Surrogate-model predictions

NbP(101)/CsCuO(110) junction
functional: ML-estimated r2SCAN+rVV10
remark: this method failed a lab check: work of separation
separation work: 0.55 J m⁻²

LaCd(111)/Ta$_2$N(11-2-1) junction
functional: ML-estimated r2SCAN+rVV10
separation work: 2.34 J m⁻²

LaPt$_2$(100)/Mg$_3$Sb$_2$(0001) junction
functional: ML-estimated r2SCAN+rVV10
remark: this method failed a lab check: work of separation
separation work: 2.04 J m⁻²

LaNi$_2$(110)/CsBr(110) junction
functional: ML-estimated r2SCAN+rVV10
remark: this method failed a lab check: work of separation
separation work: 0.51 J m⁻²